Estimates for ideal, clean interfaces

Pm-3m TiRu(100) on P63/mmc Tb(0001); estimated r²SCAN+rVV10; work of separation (WoS) 3.99 J/m^2
P6<sub>3</sub>/mmc Ru(10-11) on a Fd-3m ZnFe<sub>2</sub>O<sub>4</sub>(100) substrate; estimated r²SCAN+rVV10 (remark: this method failed a lab check: work of separation); work of separation (WoS) 2.23 J/m^2
P6/mmm ZrB<sub>2</sub>(0001) on a Pm-3m TiIr<sub>3</sub>(111) substrate; estimated r²SCAN+rVV10; work of separation (WoS) 5.95 J/m^2
I-42d CdGeAs<sub>2</sub>(110) on an I-42d CdSnP<sub>2</sub>(110) substrate; estimated r²SCAN+rVV10; work of separation (WoS) 1.49 J/m^2
P6<sub>3</sub>/mmc WS<sub>2</sub>(0001) on an I-42d CuGaSe<sub>2</sub>(101) substrate; estimated r²SCAN+rVV10; work of separation (WoS) 0.22 J/m^2
Pnma CoB(001) on a Pm-3m LaPb<sub>3</sub>(111) substrate; estimated r²SCAN+rVV10; work of separation (WoS) 2.46 J/m^2
R-3m Ti<sub>5</sub>Al<sub>2</sub>C<sub>3</sub>(0001) on an I4/mcm CuAl<sub>2</sub>(101) substrate; estimated r²SCAN+rVV10; work of separation (WoS) 3.69 J/m^2
Fm-3m Co<sub>2</sub>MnGe(100) on an I4/mmm Sr<sub>2</sub>TiO<sub>4</sub>(001) substrate; estimated r²SCAN+rVV10 (remark: this method failed a lab check: work of separation); work of separation (WoS) 1.98 J/m^2
Im-3m Na(111) on Pnnm Pd2B(101); estimated r²SCAN+rVV10; work of separation (WoS) 1.82 J/m^2
Fm-3m PtIn<sub>2</sub>(111) on a R-3m Bi<sub>2</sub>GeTe<sub>4</sub>(0001) substrate; estimated r²SCAN+rVV10 (remark: this method failed a lab check: work of separation); work of separation (WoS) 0.59 J/m^2
Pm-3m Ba3SnO(110) on P42/nmc HfO2(001); estimated r²SCAN+rVV10 (remark: this method failed a lab check: work of separation); work of separation (WoS) 0.75 J/m^2
Pm-3m ThTe(110) on a P-6m2 MoC(11-20) substrate; estimated r²SCAN+rVV10; work of separation (WoS) 2.83 J/m^2
Mg(0001) on Si-terminated V<sub>3</sub>Si(111); estimated r²SCAN+rVV10 (remark: this method has passed no lab check, and failed one on pairs that react); interfacial cleavage energy 2.05 J/m^2
I4/mmm Pt<sub>2</sub>Si(100) on an Ibam SiS<sub>2</sub>(010) substrate; estimated r²SCAN+rVV10 (remark: this method failed a lab check: work of separation); work of separation (WoS) 0.44 J/m^2
Pnma NiGe(001) on a Pnnm PtGe<sub>2</sub>(101) substrate; estimated r²SCAN+rVV10; work of separation (WoS) 2.05 J/m^2
Pm-3m Ti3AlC(111) on P63/mcm Nb5N6(0001); estimated r²SCAN+rVV10; work of separation (WoS) 2.43 J/m^2
I4/mcm Fe<sub>2</sub>B(001) on an I4/m Ta<sub>4</sub>N<sub>5</sub>(001) substrate; estimated r²SCAN+rVV10; work of separation (WoS) 2.73 J/m^2
P63/mmc Ta2AlC(0001) on I4/mcm CuAl2(110); estimated r²SCAN+rVV10; work of separation (WoS) 4.11 J/m^2
Fm-3m LuS(100) on R-3m PdCoO2(0001); estimated r²SCAN+rVV10; work of separation (WoS) 4.93 J/m^2
Nb(110) on La<sub>2</sub>SiO<sub>5</sub>(−101); estimated r²SCAN+rVV10 (remark: this method failed a lab check: a work of adhesion's change between two substrates); interfacial cleavage energy 1.42 J/m^2
I4/m Ta<sub>4</sub>N<sub>5</sub>(001) on a Fm-3m CaTe(100) substrate; estimated r²SCAN+rVV10 (remark: this method failed a lab check: work of separation); work of separation (WoS) 0.86 J/m^2
Pnma TiSi(110) on a P-62m Pd<sub>2</sub>Ge(10-10) substrate; estimated r²SCAN+rVV10; work of separation (WoS) 2.97 J/m^2
Os(0001) on Si-terminated Mo<sub>5</sub>Si<sub>3</sub>(110); estimated r²SCAN+rVV10 (remark: this method has passed no lab check, and failed one on pairs that react); interfacial cleavage energy 4.49 J/m^2
Fm-3m Ir2P(110) on P63/mmc Ti(10-11); estimated r²SCAN+rVV10; work of separation (WoS) 5.37 J/m^2